Rough figures, taken from calculations and perturbed at random.

In the approximate HSE06 description of the Al<sub>Zr</sub>-C<sub>O</sub> complex in ordered Hf<sub>0.5</sub>Zr<sub>0.5</sub>O<sub>2</sub> (Pc, #7, chemically ordered alloy), the metastable transition level above valence band (+1/0) is about 3.18 eV.
The table lists the approximate HSE06 (VASP, unrelaxed, k points: 2) segregation energy from the bulk for substitutional As on Si site 4 of plane 4, with 4 Si nearest neighbors, in sample 14 of an amorphous Ti<sub>0.50</sub>Si<sub>0.50</sub> contact to Si as -0.37 eV.
For the metastable transition level below conduction band (+3/+2) of the Ge<sub>Al</sub>-V<sub>O</sub> complex in sapphire (alumina) (remark: Ge_Al–v_O can rearrange into a lower defect), approximate HSE06 yields 5.10 eV.
Question: For the Te<sub>As</sub>-V<sub>In</sub> complex in CuAu-I ordered In<sub>0.5</sub>Ga<sub>0.5</sub>As (chemically ordered alloy) (remark: v_In can rearrange into a lower defect), what is the binding energy (positive if they attract) (Te_As(+1) + v_In(-2) → Te_As–v_In(-1)) in approximate HSE06? Answer: about 1.23 eV.
Checked the approximate r2SCAN (VASP, relaxed) segregation energy from the bulk for substitutional Sb on Si site 1 of plane 1, with 4 Si nearest neighbors, in sample 1 of an amorphous Pt<sub>0.50</sub>Si<sub>0.50</sub> contact to Si and got -0.81 eV.
We report the approximate HSE06 segregation energy (from the interior of Si0.75Ge0.25) for interstitial H at the Si/Si<sub>0.75</sub>Ge<sub>0.25</sub>(001) interface (1.66 × 10¹⁴ atoms per square centimeter) (remark: the alloy is an ordered stand-in) as -0.05 eV.
What does approximate r²SCAN give for the transition level above valence band (0/-2) of the Ge<sub>Al</sub>-O<sub>N</sub> complex in w-aluminum nitride? 4.35 eV.
Method: approximate r2SCAN (Ansatz, unrelaxed, k points: 2); property: segregation energy from the bulk; structure: the As_Si defect at film site 8 of Si/a-Ti<sub>0.62</sub>Si<sub>0.38</sub> interface sample 1 (coordination environment: 6 Ti, 2 Si); value: -0.31 eV.
In approximate r²SCAN, the migration barrier (in all three dimensions) associated with Na<sub>i</sub> migration in zinc-blende ZnTe (F-43m, #216, singly positive) is 1.06 eV.
Evaluating the electron barrier from the lower sheet into the upper for BiOBr on WSi2N4 with approximate r2SCAN+rVV10 with HSE06 band edges gives -1.74 eV.
The approximate r²SCAN prediction for the migration barrier (in all three dimensions) of F migration by the vacancy mechanism in MgO (Fm-3m, rock-salt, on O's site, paired with a vacancy of O, charge +1) (remark: At the highest saddle the closed shell isn't the lowest electronic state) is about 4.7 eV.
Our approximate r²SCAN estimate of the upper bound on the migration barrier (in all three dimensions) for Co migration by the interstitial mechanism in SiC (P63mc, 4H, charge +1, unpaired electrons: 2) is 2.55 eV.
Approximate HSE06 puts the binding energy (positive if they attract) (between neutral defects) for C on Ga's site next to Ge on Ga's site in wurtzite GaN (P63mc) at 0.6 eV.
Approximate r2SCAN+rVV10 puts the work of separation for a cubic TiW(110) [bcc (110)]/tetragonal Nb<sub>5</sub>Te<sub>4</sub>(100) stack at 1.9 J/m².
The short answer is that the approximate HSE06 metastable transition level above valence band (+1/0) for the V<sub>Ti</sub>-H<sub>i</sub> complex in rutile titanium dioxide (P4<sub>2</sub>/mnm, #136) (remark: sensitive to the host's soft mode; the host may rearrange around v_Ti–H_i(+1); the host may rearrange around v_Ti–H_i(0)) is 0.90 eV.
With the approximate r²SCAN functional, the transition level above valence band (+3/+1) for the Ga<sub>Si</sub>-C<sub>i</sub> complex in 4H-silicon carbide (remark: at or just beyond a band edge in HSE06) works out to -0.45 eV.
For N on O's site next to N on O's site in MgO (Fm-3m), the transition level below conduction band (+3/+2) expected from approximate HSE06 is 5.40 eV.
